Rough figures, taken from calculations and perturbed at random.

For the complex formed by Ti incorporated on the Mg sublattice and Ga incorporated on the Mg sublattice in B1 MgO, the lowest energy found relative to the nearest pair (charge +3, 4.21 Å apart) at the approximate DFT (r2SCAN) level of theory is about -0.08 eV.
The approximate r²SCAN+rVV10 functional places the unrelaxed work of separation for the single-layer HfS₂/Ti (11-20) interface (remark: the sheet didn't stay whole) at about 3.4 J/m².
The conduction offset (film less substrate) for orthorhombic Sr₂Ge (001) on an α-SnWO₄ (010) substrate, according to approximate r²SCAN+rVV10 with HSE06 band edges, is 0.6 eV.
Approximate HSE06+SOC puts the shift of the electron barrier for the Al_Ge substitutional defect with 2 Ti, 3 Ge and 1 Si neighbours in the a-Ti₀.₃₃(Si,Ge)0.67 contact layer on Si₀.₅Ge₀.₅ (site 4 of sample 4) at 0.11 eV.
Approximate DFT (r2SCAN) migration barrier (in all three dimensions) for diffusion of interstitial F in zirconium nitride (ZrN) (Fm-3m, rock-salt): about 1.67 eV.
Applied to a WTeS/WTeSe heterobilayer, approximate r²SCAN+rVV10 with HSE06 band edges gives the electron barrier from the lower sheet into the upper as -0.61 eV.
With the approximate DFT (r2SCAN) functional, the transition level above valence band (0/-1) for the complex formed by Hf incorporated on the Al sublattice and C incorporated on the N sublattice in w-AlN works out to about 5.1 eV.
System: Hf migration by the interstitial mechanism in MoS2 (P63/mmc, bulk 2H, charge 0) (remark: In r2SCAN a form with the displaced host atom further from the guest, or the host further rearranged, lies up to 0.3 eV below the lowest compact form; If the spin changes on the way, to 2 unpaired electrons, the barrier in r2SCAN could be as low as 1.14 eV); functional: approximate hybrid DFT (HSE06); migration barrier (within the (0 0 1) plane): about 1.27 eV.
With the approximate hybrid DFT (HSE06) functional, the segregation energy (from the interior of Ge) for zinc substituted for germanium or silicon at the interface of Ge grown on Si(110) (sheet concentration of 1.59×10¹⁴ atoms/cm²) works out to 0.15 eV.
When orthorhombic KAuO₂ (011) on a rhombohedral CrGeTe₃ (0001) substrate is treated with approximate r²SCAN+rVV10 with HSE06 band edges, the conduction offset (film less substrate) is 1.43 eV.
We consider the interface of Ge on Si0.25Ge0.75(001) (remark: the alloy is an ordered stand-in), for which the approximate hybrid DFT (HSE06) conduction band offset (Ge less Si0.25Ge0.75) is about 0.0 eV.
Approximate hybrid DFT (HSE06) puts the metastable transition level below conduction band (+1/0) for O on As's site next to Sn on Ga's site in zinc-blende GaAs (F-43m) at about 1.16 eV.
Going by approximate DFT (r2SCAN), the segregation energy (from the interior of In0.5Al0.5As) for B substituting for Al, Ga or In at the In₀.₅Al₀.₅As/In₀.₅Ga₀.₅As(001) interface (sheet concentration of 0.72×10¹⁴ atoms/cm²) should be -0.08 eV.
Entry for vacancy-assisted diffusion of substitutional Au on Ta sites in Ta (Im-3m, bcc): approximate DFT (r2SCAN) vacancy formation energy = 2.6 eV.
Approximate DFT (r2SCAN) predicts the segregation energy per defect for Mo Σ3(110) twist GB + S_Mo (loose site) + S_Mo (tight site) to be -1.32 eV.
